Wherever a method is named below, the value is a machine-learned estimate of what it would give, not a calculation or measurement. Some random noise has been added.

The ML-HSE06 binding energy (energy cost of separating the pair) for neutral defects for the nickel-calcium pair ($\mathrm{Ni_{Si}}$–$\mathrm{Ca_{Ge}}$) in zinc-blende SiGe (alloy in an ordered configuration) is about 1.9 eV.
Turning to Mg on Si's site next to interstitial Li in beta-Si3N4 (P63/m), the ML-HSE06 binding energy (positive if they attract) (between neutral defects) amounts to 5.12 eV.
Turning to the Hf5Si3 (Mn5Si3 type)/Ge (111) interface with a substitutional Te atom (remark: an idealized interface), the ML-r2SCAN dopant segregation energy (best interface site relative to the semiconductor interior, negative if the interface is preferred) amounts to about -2.0 eV.
System: the B–Ru complex (Bᵢ–Ruᵢ) in Si-I; functional: ML-HSE06; binding energy of the complex for neutral pair from neutral constituents (> 0 is attractive): about 2.1 eV.
In the ML-HSE06 description of a vacancy of O next to interstitial Pd in alpha-SnO (P4/nmm), the binding energy (positive if they attract) (between neutral defects) is 1.6 eV.
ML-r²SCAN+rVV10 puts the relaxed work of separation for Ir (111) on delafossite-structured PtCoO2 (11-20) with 6.9 C atoms per square nanometre trapped beneath the film (remark: this method has passed no lab check, and failed one on pairs that react) at 2.4 J/m².
ML-r2SCAN predicts the relaxed interfacial work of separation for Cr (110)/CrB-structured NbB (111) with B at 3.2 atoms per nm² between film and substrate (remark: not checked against measurements) to be 5.34 J/m².
The segregation energy (negative when the best interface site is more stable than a site inside the semiconductor) for the ZrW2 (relaxed from COD 1540828)/Si (001) interface with Co at an interstitial site (remark: an idealized interface), according to ML-r2SCAN, is -2.5 eV.
Note on a complex of phosphorus on a lattice site and manganese on a lattice site (P_Si–Mn_Si) in elemental silicon-I: binding energy (positive if they attract) (between neutral defects) with ML-HSE06 is 2.02 eV.
Applied to the Al/Ge (111) interface with the C_i defect (remark: an idealized interface), ML-r2SCAN gives the segregation energy per dopant atom as -3.5 eV.
What does ML-r2SCAN give for the dopant segregation energy (positive if the dopant prefers the semiconductor interior to every interface site) of one Mn atom in an interstitial position at the Ta2Si/Si (001) interface (remark: an idealized interface)? about -2.6 eV.
